Estimates, from a fitted model

Columns: ML-estimated static relative permittivity; ML-estimated formation energy [eV/at.]; ML-estimated volume per atom [Å³]; ML-estimated band gap energy [electron volts]
PrHO 18.0 -2.4 14.47 2.9
Sr₇Si₄H₂O₁₆ 9.6 -3.2 13.57 6.5
ZnV₂Sr₃O₉ 20.9 -2.9 12.78 2.9
BaSSi₃O₉ 6.7 -2.8 13.87 7.3
MgSb2Ge 14.3 -0.16 30.4 0.9
ZnCa₃O₄ 12.9 -2.9 12.95 5.1
Nb₂CaSr₃O₉ 32.8 -3.2 13.88 3.9
MoCaSiO₅ 15.0 -2.8 11.90 1.3
Sr2CaGe2O7 10.4 -2.8 15.15 5.2
Mo₄Sr₂Ta₂O₁₅ 26.8 -2.6 12.42 1.1
Mg2Y2O5 15.2 -3.5 11.98 6.0
RuBiO₃ 39.0 -1.2 12.23 0.10
Si₂Ge₃Ta₆O₂₅ 20.2 -2.8 12.93 4.5
Rb₂TeO₄ 7.1 -1.6 19.49 3.6
Sr₅Ta₂.₄₇Nb₁.₅₃O₁₅ 33.9 -3.3 13.41 4.1
AgTa₀.₇Nb₀.₃O₃ 360 -2.2 12.21 2.9